Surrogate-model predictions

Within estimated HSE06, F occupying one O site paired with Cu substituting for Zr at nearest-neighbour distance in Hf0.5Zr0.5O2 in hafnia's polar orthorhombic form, with Hf and Zr in alternate (001) planes (remark: shallow levels aren't counted) is found to have a ε(+1/0) − E_V of 0.75 eV.

Within estimated HSE06, a Mg_C substitution paired with rhenium in place of one carbon atom in diamond (remark: shallow levels aren't counted) is found to have a transition level above valence band (+3/+2) of 0.06 eV.